All values below are estimates from a machine-learned model of what the named method would give, not calculations or measurements. Some random noise has been added.

Within the ML-estimated HSE approximation, the pair binding energy (neutral defects, energy cost of separating the pair) for the (Bi_{As} + Ru_{i}) complex in As1 Ga1 takes the value about 0.39 eV.
Note that the ML-estimated HSE defect binding energy (pair and separate parts all uncharged, positive means bound) for MoS2 monolayer containing a single Sc adatom and an added vanadium atom on top of the layer as nearest neighbours is about 0.6 eV.
With the ML-estimated HSE functional, the binding energy Eb for neutral defects (positive means attraction) for a vacancy of In next to interstitial Ag in bixbyite In2O3 (Ia-3) works out to 5.9 eV.
When the (Au(i) + Ru(i)) complex in CdTe is treated with ML-estimated HSE, the association energy (positive if bound) for neutral defects is about 1.7 eV.
With the ML-estimated HSE functional, the pair binding energy for neutral defects (energy released on pairing) for the Zn(Si)–Sb(Hf) center in hafnon (HfSiO4) works out to 5.97 eV.
Modelling a gold-for-indium substitution paired with a fluorine-for-oxygen substitution in bixbyite indium oxide (#206) with ML-estimated HSE, one finds that the binding energy (neutral pair from neutral constituents, energy cost of separating the pair) is 1.5 eV.
